These notes report only estimates from a machine-learned model of what the named methods would give, not calculations or measurements. Some random noise has been added.

In the case of As on O's site next to Nb on Sn's site in alpha-SnO (P4/nmm), the pairing energy (neutral pair from neutral constituents, energy released on pairing) from ML-estimated HSE06 is 1.0 eV.
Within the ML-estimated HSE06 approximation, the E$_{bind}$ (positive if bound) for neutral defects for the vacancy-cobalt pair (V$_\text{Al}$–Co$_\text{Al}$) in zinc-blende AlAs takes the value 0.7 eV.
ML-estimated HSE06 puts the pairing energy for neutral pair from neutral constituents (energy released on pairing) for the (Ag_i + N_O) complex in cuprite red copper oxide at about 1.7 eV.
This section concerns an extra ruthenium atom on the monolayer in the first coordination shell of one nickel atom in place of a host W atom in WSe2 monolayer, whose neutral binding energy (referenced to the two isolated neutral defects, positive if pairing is favoured) in ML-estimated HSE06 is 3.25 eV.
When a nearest-neighbor Zn_i–Pd_i pair in diamond (C) is treated with ML-estimated HSE06, the binding energy (positive if they attract) (between neutral defects) is 3.8 eV.
The short answer is that the ML-estimated HSE06 pairing energy (neutral pair from neutral constituents, positive = bound) for Ru_i-H_Te in zinc-blende CdTe is 1.9 eV.
ML-estimated HSE06 predicts the defect-pair binding energy (all species neutral, positive for attraction) for a defect pair in MoSe2 monolayer with one lithium atom adsorbed on the sheet next to one chlorine atom adsorbed on the sheet to be about 3.0 eV.
For reference, the ML-estimated HSE06 pairing energy (neutral defects, energy released on pairing) for a complex of a germanium atom occupying a calcium lattice site and a lanthanum atom occupying a calcium lattice site (Ge(Ca)–La(Ca)) in fluorite calcium difluoride is about 1.6 eV.
